Machine-learning estimates for materials that may not exist (not calculations):

formula	method	remark	static dielectric constant
melt-quenched amorphous (In2O3)0.294(ZnO)0.529(Ga2O3)0.176	ML-DFT (r2SCAN)	a learned potential made the glass	14
melt-quenched amorphous (HfO2)0.723(SiO2)0.213(Nb2O5)0.064	ML-DFT (r2SCAN)	a learned potential made the glass	15
amorphous Ti37Co34La29 oxide	ML-DFT (r2SCAN)	a learned potential made the glass	22
amorphous Zr65La28Al7 oxynitride with 41% N	ML-DFT (r2SCAN)	a learned potential made the glass	27